Surrogate-model predictions

{"compound": "cubic ScNiSb(100)/tetragonal CdSnAs2(100) junction", "method": "ML-r²SCAN+rVV10", "work of separation per unit area [J/m²]": 1.26}